| Formula | Space group | System | Method | Remark | Transition level ε(1+/0) measured from the VBM [eV] |
|---|---|---|---|---|---|
| monoclinic Cd₂MgTe₃ | #9 | Cu substituting for Mg | ML-HSE06 hybrid DFT | further charges may be stable | 0.0 |